Estimated by a model fitted to DFT

Compound, Symmetry, Case, Functional, Remark, Result
wurtzite ZnO, -, nearest-neighbor pair of a N_O substitution and a Mg_Zn substitution, estimated HSE06, -, binding energy with the Fermi level at mid-gap 0.01 eV
silicon, -, Si monovacancy adjacent to an interstitial Cu atom, ML-estimated HSE06, -, "complex binding energy, v_Si(-1) + Cu_i(+1) → v_Si–Cu_i(0) 1.69 eV"
m-ZrO2, -, single Fe interstitial as a nearest neighbour of substitutional Ta on the Zr site, ML-HSE06, shallow levels aren't counted, transition level above valence band (+4/+3) 1.41 eV
beta-Ga2O3, -, "nearest-neighbor pair of an extra, interstitial chromium atom and an Al_Ga substitution", surrogate HSE06, -, binding energy at E_F = the host's own trapped hole's level 0 eV
zinc-blende GaAs, -, first-neighbour pair formed by one F atom in place of a host As atom and the C-on-As substitution, ML-predicted HSE06, -, binding energy for C_As(-1) + F_As(+1) → C_As–F_As(0) 0.43 eV
4H-SiC, -, complex of Ga replacing a C atom and Ge in place of one Si atom, estimated HSE06, -, fixed-charge binding energy (q = -1) -0.07 eV
sapphire (Al2O3), -, 1NN complex of Al occupying one O site with one B atom in place of a host Al atom, ML-estimated HSE06, -, "energy lowering upon pairing, Al_O(-1) + B_Al(-2) → Al_O–B_Al(-3) 2.2 eV"
HfZrO4, Pc, "F_O substitutional defect with a single Cd atom replacing Hf as its nearest neighbour, an ordered alloy", ML-estimated HSE06, -, "binding energy, neutral complex from neutral partners 4.87 eV"
wurtzite AlN, -, Lu-on-Al substitution and As on the N sublattice side by side, estimated HSE06, -, fixed-charge binding energy for As_N(+3) + Lu_Al(+1) → As_N–Lu_Al(+4) 0.95 eV
CuAu-I ordered InGaAs2, -, "substitutional aluminum on the indium sublattice paired with tellurium at an arsenic site, an ordered alloy", ML-predicted HSE06, -, binding energy at E_F = the valence band's top -0.04 eV
rutile GeO2, -, "B interstitial, q = +1", ML-predicted r2SCAN, -, rate-limiting migration barrier 1.36 eV
β-Si3N4, -, one C atom in place of a host Si atom and the Sn_Si substitutional defect on neighbouring sites, ML-estimated HSE06, shallow levels aren't counted, -2/-4 ionization level above the VBM 4.82 eV
hexagonal BN, -, In on B's site next to Si on B's site, ML-HSE06, shallow levels aren't counted, energy of the 0/-1 transition above the valence band top 3.59 eV
C, -, "F_C with a neighbouring V_C in the -1 charge state, diamond-cubic", estimated r2SCAN, -, migration barrier 5.72 eV
SiO2, -, "interstitial Y atom carrying total charge +3, α-quartz", estimated r2SCAN, -, hopping barrier for long-range diffusion 0.56 eV
c-In2O3, -, vacancy of In next to a vacancy of In, surrogate HSE06, -, binding energy (positive if they attract) (Fermi level at mid-gap) 1.31 eV
litharge-type SnO, -, B_Sn-Ga_Sn complex, ML-predicted HSE06, -, reaction energy gain for B_Sn(+1) + Ga_Sn(0) → B_Sn–Ga_Sn(+1) 0.27 eV
tetragonal rutile SnO2, -, Re on Sn's site next to a vacancy of O, ML-predicted HSE06, -, energy gain upon Re_Sn(+1) + v_O(0) + e⁻ → Re_Sn–v_O(0) 0.4 eV
polar orthorhombic HfO2, -, interstitially diffusing W in charge state +3, ML-predicted r2SCAN, -, kinetic barrier to long-range diffusion 3.01 eV
zinc-blende GaP, -, empty P lattice site immediately neighbouring an extra C atom between lattice sites, ML-HSE06, shallow levels aren't counted, transition level above valence band (+2/+1) 0.01 eV
CdTe, -, "Re atom at an interstitial site in charge state +1, zinc-blende", ML-r2SCAN, -, kinetic barrier to long-range diffusion 0.97 eV
ZrSiO4, I41/amd, vanadium in an interstitial position neighboring germanium on the zirconium site, estimated HSE06 hybrid DFT, shallow levels aren't counted, (2+/+) level relative to the valence band maximum 3.02 eV
zinc-blende InP, F-43m, C on P's site next to interstitial Fe, ML-estimated HSE06, -, binding energy for C_P(-1) + Fe_i(+2) → C_P–Fe_i(+1) 1.14 eV
orthorhombic Si2N2O, -, Re on the Si sublattice as a nearest neighbour of O at a site normally held by N, ML-predicted HSE06, shallow levels aren't counted, +2/+1 ionization level above the VBM 1.61 eV